Neural-network predictions for possibly hypothetical materials.

amorphous 62.6Al₂O₃–26TiO₂–11.4SiO₂ (mol%) was studied in ML-r2SCAN+rVV10 (remark: a learned potential made the glass), where its material density equals 3.26 g cm⁻³.

amorphous 67.9ZrO₂–12.3Y₂O₃–11.1La₂O₃–8.6HfO₂ (mol%) was studied in ML-r2SCAN+rVV10 (remark: a learned potential made the glass), where its material density equals 5.87 g cm⁻³.

amorphous 85.7SnO₂–5.8In₂O₃–8.5ZnO (mol%) was studied in ML-r2SCAN+rVV10 (remark: a learned potential made the glass), where its material density equals 6.57 g cm⁻³.

a-Si₀.₉₃Y₀.₀₇O₁.₀₄₅N₀.₆₁₄ was studied in ML-r2SCAN+rVV10 (remark: a learned potential made the glass), where its material density equals 2.82 g cm⁻³.

Within ML-r2SCAN+rVV10, a-Ga₂₅In₁₁Se₆₄ (remark: a learned potential made the glass) is found to have a material density of 4.91 g cm⁻³.

Within ML-r2SCAN, amorphous Al₈₄B₁₁Ta₅ alloy (remark: a learned potential made the glass) is found to have a material density of 3.98 g cm⁻³.

Within ML-r2SCAN+rVV10, amorphous 87HfO₂–8.5Lu₂O₃–4.5La₂O₃ (mol%) (remark: a learned potential made the glass) is found to have a material density of 9.16 g cm⁻³.

amorphous Zr39Ga33W15Sn13 oxide was studied in ML-r2SCAN+rVV10 (remark: a learned potential made the glass), where its material density equals 5.73 g cm⁻³.

Within ML-r2SCAN, amorphous N56Zr44 (remark: a learned potential made the glass) is found to have a material density of 5.85 g cm⁻³.

amorphous 46.1Ta₂O₅–27.8La₂O₃–26.1ZrO₂ (mol%) was studied in ML-r2SCAN+rVV10 (remark: a learned potential made the glass), where its material density equals 7.15 g cm⁻³.

amorphous Co74B6Al12Nb8 was studied in ML-r2SCAN (remark: a learned potential made the glass), where its material density equals 7.97 g cm⁻³.

Within ML-r2SCAN+rVV10, amorphous 49La₂O₃–43.3Ta₂O₅–7.7HfO₂ (mol%) (remark: a learned potential made the glass) is found to have a material density of 7.26 g cm⁻³.

Within ML-r2SCAN+rVV10, a-Ga₄₂Sb₃₀Se₂₈ (remark: a learned potential made the glass) is found to have a material density of 5.40 g cm⁻³.

Within ML-r2SCAN+rVV10, amorphous 31.9La₂O₃–29.8ZrO₂–28.4TiO₂–9.9Y₂O₃ (mol%) (remark: a learned potential made the glass) is found to have a material density of 5.57 g cm⁻³.

a-Ti₂₁Sb₁₉Se₅₂Te₈ was studied in ML-r2SCAN+rVV10 (remark: a learned potential made the glass), where its material density equals 4.94 g cm⁻³.

amorphous Ga28Ge10Te62 was studied in ML-r2SCAN+rVV10 (remark: a learned potential made the glass), where its material density equals 5.35 g cm⁻³.

amorphous Ti54Y46 oxide was studied in ML-r2SCAN+rVV10 (remark: a learned potential made the glass), where its material density equals 4.60 g cm⁻³.

Within ML-r2SCAN+rVV10, a-Si₀.₈₃Ca₀.₁₇O₁.₁₇₇N₀.₄₃₅ (remark: a learned potential made the glass) is found to have a material density of 2.64 g cm⁻³.

amorphous 35.8Al₂O₃–54SrO–10.2Ta₂O₅ (mol%) was studied in ML-r2SCAN+rVV10 (remark: a learned potential made the glass), where its material density equals 4.48 g cm⁻³.

Within ML-r2SCAN+rVV10, amorphous 70.1SiO₂–13Ta₂O₅–16.9ZrO₂ (mol%) (remark: a learned potential made the glass) is found to have a material density of 3.87 g cm⁻³.

amorphous Co₇₀Y₁₆Zr₁₄ alloy was studied in ML-r2SCAN (remark: a learned potential made the glass), where its material density equals 7.34 g cm⁻³.

amorphous C85La15 oxide was studied in ML-r2SCAN+rVV10 (remark: a learned potential made the glass), where its material density equals 3.58 g cm⁻³.

a-Te₅₈Sb₁₉Se₂₃ was studied in ML-r2SCAN+rVV10 (remark: a learned potential made the glass), where its material density equals 5.62 g cm⁻³.

amorphous Si66Zr15Bi14Y5 oxynitride with 38% N was studied in ML-r2SCAN+rVV10 (remark: a learned potential made the glass), where its material density equals 4.14 g cm⁻³.